Calculated results with some random noise added

Diffusing Au interstitials [-1] in SiC (4H) was studied in approximate HSE06, where its kinetic barrier to long-range diffusion (within the (0 0 1) plane) equals 1.53 eV.
Ca occupying one Hf site adjacent to W at a site normally held by Hf in monoclinic HfO2 [P21/c] was studied in approximate HSE06 (remark: the host may rearrange around Ca_Hf–W_Hf(+3); the host may rearrange around Ca_Hf(0)), where its complex binding energy for total charge +3 equals 0.34 eV.
Within approximate HSE06, N on the O sublattice adjacent to a single Hf atom replacing Al in alpha-Al2O3 [R-3c] is found to have a thermodynamic -1/-2 level above the valence band of 7.42 eV.
Vacancy-mediated C_O (V_O partner) with charge 0 in In2O3 (bixbyite) was studied in approximate r2SCAN (remark: r2SCAN's barrier changed by -0.36 eV from the smaller supercell to the larger, so it may not be converged in the cell's size), where its long-range migration barrier (at least along [1 1 1]) equals 2.2 eV.
The N-on-O substitution as a nearest neighbour of Be substituting for Ga in β-Ga2O3 was studied in approximate HSE06 (remark: Be_Ga–N_O(+2) has rearranged away from the named sites; the host may rearrange around Be_Ga–N_O(+2); Be_Ga–N_O(+1) is lower with its parts further apart), where its E_C − ε(+2/+1) equals 2.79 eV.